Approximate values from a learned model for materials that may not exist:

According to ML-DFT (r2SCAN), a neutral Vac_O center in rhombohedral Bi2O13Zr5 (space group R3) (O-rich) has a formation energy E_f of 4.45 eV.
According to ML-DFT (r2SCAN), a neutral Vac_Al center in rhombohedral Al4CoCuNi2 (space group R-3m) (Al-rich) has a formation energy E_f of 1.86 eV.
At the ML-DFT (r2SCAN) level, a neutral Cu vacancy in TaPt2Cu (space group P4/mmm) (Cu-rich) shows a formation energy E_f of 0.75 eV.
According to ML-DFT (r2SCAN), a neutral Vac_O center in orthorhombic O4SnZr (space group Pmmm) (O-rich) has a formation energy E_f of 4.77 eV.
At the ML-r2SCAN+rVV10 level, a neutral S vacancy in ZnGa4As4S (space group R3m) (S-rich) shows a formation energy E_f of 3.73 eV.
According to ML-DFT (r2SCAN), a neutral Pd vacancy in CoPdZn2 (space group P4/mmm) (Pd-rich) has a formation energy E_f of 1.58 eV.
According to ML-DFT (r2SCAN), a neutral Vac_Si center in rhombohedral Ge2Hf3Si4 (space group R-3m) (Si-rich) has a formation energy E_f of 0.84 eV.
According to ML-DFT (r2SCAN), a neutral C vacancy in Hf6Th2Zr2GeMo4C8 (space group P-1) (C-rich) has a formation energy E_f of 2.18 eV.
According to ML-DFT (r2SCAN), a neutral Vac_Rh center in orthorhombic Fe4HfRh3 (space group Pmmm) (Rh-rich) has a formation energy E_f of 1.94 eV.
According to ML-DFT (r2SCAN), a neutral Vac_Sn center in hexagonal AlPrSnZn4Zr2 (space group P63/mmc) (Sn-rich) has a formation energy E_f of 2.92 eV.
According to ML-DFT (r2SCAN), a neutral Vac_Ni center in tetragonal Ni3S4Si (space group I-42m) (Ni-rich) has a formation energy E_f of 0.34 eV.
According to ML-DFT (r2SCAN), a neutral Vac_Hf center in orthorhombic AlFe3Hf2 (space group Cmmm) (Hf-rich) has a formation energy E_f of 3.06 eV.
According to ML-DFT (r2SCAN), a neutral Sr vacancy in Sr2Ag4InGe3 (space group P-4m2) (Sr-rich) has a formation energy E_f of 3.71 eV.
According to ML-DFT (r2SCAN), a neutral Vac_O center in cubic Ca6Ge2NO (space group Fm-3m) (O-rich) has a formation energy E_f of 6.80 eV.
According to ML-r2SCAN+U, a neutral O vacancy in Ag2Mn5Si5O16 (space group P1) (O-rich) has a formation energy E_f of 4.32 eV.
According to ML-DFT (r2SCAN), a neutral Vac_S center in orthorhombic Fr2S2Te (space group Cmc21) (S-rich) has a formation energy E_f of 1.20 eV.